Estimated by a model fitted to DFT

At the ML-estimated HSE06 level, calcium in place of one tungsten atom paired with calcium replacing a tungsten atom in bulk 2H-WSe2 shows a binding energy (positive if they attract) (Ca_W(-2) + Ca_W(-1) → Ca_W–Ca_W(-3)) of 0.43 eV. According to ML-HSE06, the nearest-neighbour pair of Ga occupying one Si site and an extra Li atom between lattice sites in SiGe, ordered as zinc blende (the real alloy is random) has a binding energy (positive if they attract) (Fermi level at the conduction band's bottom) of 0.43 eV. According to ML-estimated HSE06, molybdenum at a gallium site paired with substitutional titanium on the gallium sublattice in CuAu-I ordered InGaAs2 [P-4m2] (an ordered alloy) (remark: shallow levels aren't counted) has a +2/+1 level, VBM-referenced of 0.24 eV. At the estimated HSE06 level, Ga on Si's site next to Y on C's site in 4H-SiC (remark: shallow levels aren't counted) shows a E(-1/-2) − E_VBM of 2.8 eV. According to ML-HSE06, sulfur replacing an oxygen atom beside a Ba_Zr substitution in monoclinic ZrO2 [P21/c] has a binding energy (positive if they attract) (Ba_Zr(0) + S_O(+2) → Ba_Zr–S_O(+2)) of 2.78 eV. According to estimated HSE06, the C_O-F_O pair in θ-Al2O3 (remark: shallow levels aren't counted) has a E(+3/+1) − E_VBM of 1.75 eV. At the ML-estimated HSE06 level, the Li interstitial as a nearest neighbour of Ag occupying one Al site in wurtzite AlN [P63mc] shows an energy gain upon Ag_Al(0) + Li_i(+1) → Ag_Al–Li_i(+1) of 0.54 eV. According to estimated r2SCAN, diffusing Ca interstitials in the +2 charge state in YF3 (orthorhombic) has an activation energy for migration of 1.53 eV. According to ML-predicted HSE06, an extra, interstitial F atom paired with interstitial N in wurtzite ZnO has a binding energy (Fermi level at the conduction band's bottom) of 0.02 eV. According to ML-estimated HSE06, S on the O site paired with a K interstitial in cubic In2O3 has a binding energy with the Fermi level at the host's own trapped hole's level of -2.31 eV. According to estimated HSE06, Ge on Si's site next to P on Si's site in beta-Si3N4 has a fixed-charge binding energy (q = -5) of -1.52 eV. At the surrogate HSE06 level, the nearest-neighbour configuration of Sb on the C sublattice and the F_i defect in diamond (C) shows a stabilization energy of the pair in Sb_C(+1) + F_i(-1) → Sb_C–F_i(0) of 1.12 eV. At the ML-estimated HSE06 level, gallium at a phosphorus site next to hafnium replacing a gallium atom in zinc-blende GaP (remark: shallow levels aren't counted) shows a transition level above valence band (+1/0) of 0.5 eV. At the ML-estimated HSE06 level, Re on Hf's site next to W on Hf's site in monoclinic HfO2 (remark: shallow levels aren't counted) shows a +4/+3 transition level relative to the CBM (downward) of 3.52 eV. According to ML-estimated HSE06, a nearest-neighbor pair of Br at an O site and an As atom occupying an O site in MgO [Fm-3m] (remark: shallow levels aren't counted) has a ε(+3/+2) − E_V of 0.9 eV. According to estimated HSE06, the nearest-neighbour pair of Be at a site normally held by Si and Li occupying one Si site in α-quartz SiO2 (remark: shallow levels aren't counted) has a -1/-2 thermodynamic level (from VBM) of 3.53 eV.